{"compound": "P63mc ZnO(11-20)/Amm2 BaTiO3(010) stack, lattice match 2", "method": "ML-r²SCAN+rVV10 with HSE06 band edges", "valence-band offset (ZnO minus BaTiO3) [eV]": 0.42}
{"compound": "P21/c Sr2B2O5(001)/Pnna GeAsSe(001) stack", "method": "ML-r²SCAN+rVV10 with HSE06 band edges", "valence-band offset (Sr2B2O5 minus GeAsSe) [eV]": -0.65}
{"compound": "P63mc CdS(11-20)/I4/mcm Ba3SiO5(001) stack", "method": "ML-r²SCAN+rVV10 with HSE06 band edges", "valence-band offset (CdS minus Ba3SiO5) [eV]": -0.94}
{"compound": "P-3m1 SnS2(0001)/P-4m2 AlInAs2(100) [zincblende (110)] stack", "method": "ML-r²SCAN+rVV10 with HSE06 band edges", "valence-band offset (SnS2 minus AlInAs2) [eV]": -1.67}